Estimated by a model fitted to DFT

compound; space group; system; theory; remark; result
ferroelectric orthorhombic hafnia; -; interstitial sodium complexed with substitutional silver on the hafnium site (Na_i–Ag_Hf); estimated DFT-HSE06; shallow levels aren't counted; transition level above valence band (-2/-4) 6.03 eV
alpha-aluminum oxide; R-3c, No. 167; substitutional selenium on the oxygen site complexed with substitutional sodium on the aluminum site (SeO–NaAl); ML-DFT-HSE06; shallow levels aren't counted; transition level above valence band (+1/0) 1.75 eV
diamond cubic silicon; Fd-3m, No. 227; substitutional sulfur complexed with substitutional palladium (SSi–PdSi); surrogate DFT-HSE06; -; binding energy (positive if they attract) (Fermi level at mid-gap) 1.54 eV
silicon carbide (SiC); P6_3mc, No. 186; vacancy-assisted diffusion of substitutional arsenic on silicon sites, 4H, neutral; estimated DFT-r2SCAN; -; migration barrier 4.64 eV
wurtzite aluminum nitride; P6_3mc, No. 186; interstitial beryllium complexed with substitutional iron on the aluminum site (Be_i–Fe_Al); ML-DFT-HSE06; shallow levels aren't counted; transition level above valence band (+2/+1) 1.48 eV
cassiterite (stannic oxide); -; substitutional magnesium on the tin site complexed with substitutional chlorine on the oxygen site (MgSn–ClO); surrogate DFT-HSE06; shallow levels aren't counted; transition level above valence band (+3/+1) 0.51 eV
β-gallium(III) oxide; -; interstitial manganese complexed with substitutional indium on the gallium site (Mn_i–In_Ga); ML-predicted DFT-HSE06; -; binding energy (positive if they attract) (In_Ga(0) + Mn_i(+2) → In_Ga–Mn_i(+2)) -0.06 eV
hexagonal gallium(III) nitride; -; interstitial oxygen complexed with substitutional lithium on the gallium site (O_i–Li_Ga); ML-estimated DFT-HSE06; shallow levels aren't counted; transition level above valence band (-1/-2) 1.89 eV